Output of a DFT surrogate for known or invented materials (not simulated directly)

Crystal, Symmetry, Case, Functional, ρc_v [MJ/(m³ K)]
TaBa₂TlO₆, "R3̄, No. 148", T/K = 300, ML-DFT (r2SCAN), 2.33
ZrCuYS₄, "Imma, No. 74", T/K = 300, ML-DFT (r2SCAN), 1.76
BiCd₃O₃Cl₃, "Pnma, No. 62", T/K = 300, ML-DFT (r2SCAN), 1.85
V₃AlSc₃Ba₆N₁₃, "P4/mmm, No. 123", T/K = 300, ML-DFT (r2SCAN), 1.96
Bi₂TbO₄I, "P4/mmm, No. 123", T/K = 300, ML-DFT (r2SCAN), 1.93
VTiAt₆, "P3̄1m, No. 162", T/K = 300, ML-r²SCAN+rVV10, 1.07
ZnAgAsS₄, "P2₁/c, No. 14", T/K = 300, ML-DFT (r2SCAN), 1.63
W₂ZrO₈, "P1̄, No. 2", T/K = 300, ML-r²SCAN+rVV10, 2.23
ordered Hg₀.₅Cd₀.₅Se, "R3m, No. 160", T/K = 300, ML-r²SCAN+rVV10, 1.40
NiHfAl₂O₆, "P1̄, No. 2", T/K = 300, ML-r²SCAN+U, 2.90
HgCu₂AsS₄, "Pmn2₁, No. 31", T/K = 300, ML-DFT (r2SCAN), 1.87
KLa3PuTiO10, P21, at 300 K, ML-r²SCAN+U, 2.23